Estimates, from a fitted model

For each compound: ML-estimated forbidden gap [electron-volts]; ML-estimated enthalpy of formation [eV/atom]
Bi2Te2.51S0.49 0.25 -0.19
GdAl2BrO4 5.75 -3.32
Fdd2 Ga2Ag2GeS6 2.76 -0.61
Ge0.6Si0.4O2 6.32 -2.42
BaAgSF 2.79 -2.24
K2InAgCl6 3.55 -1.61
Zr0.99Y0.01O1.962 5.46 -3.83
GaAs0.92P0.08 1.48 -0.42
KBaBr3 6.23 -2.38
ZnAgF0.1P0.9S4 2.76 -0.54
GaH15N5F3 6.41 -0.77